Predictions of a model fitted to DFT for materials that may not exist:

Task: estimate the ML-r2SCAN+rVV10 result for amorphous Si66B16Mo12Y6 oxide (remark: a learned potential made the glass).
Answer: Young's modulus 55 GPa